Estimates, from a fitted model

# ML-estimated volume per atom [Å³]; ML-estimated indentation hardness [GPa]
Zr0.6Y0.4O1.926: 12.70 12
Cmcm Ca2BiRuO6: 13.18 6.7
KS2: 27.5 0.9
TlVCu3Se4: 22.6 2.4
Gd4Ti(TeO)4: 22.0 3.7
Sr10P6SSe24: 27.4 2.0
Ag2H13C5Br3O2: 12.05 1.0
Rb6CrRh8: 29.4 1.6
AsCSeF11: 14.76 1.4
NaSc2ZnAsS6: 21.1 2.8
Fe3C0.99B0.01: 9.67 11
P21/c Ir4H2BS3: 13.55 6.9
FeH6Zr4S6: 13.96 4.5
CsNa4CoSe4: 28.3 1.3
silver(I) hexafluorophosphate: 13.82 1.3
Li1.96Ag0.04S: 15.69 2.1